Estimates, from a fitted model

ML-estimated a-axis length [K0.1Ba0.9O2 (#139)] = 3.744 ångströms
Hi all, just a reminder that the ML-estimated lattice parameter of Mo1.52Tl0.48ZnSnSe4 (#82) is 10.26 Å.
A: Ag2.207Zn1.045Si1.002Se0.4S3.6 [I-4] has an ML-estimated in-plane lattice constant of 6.27 Å.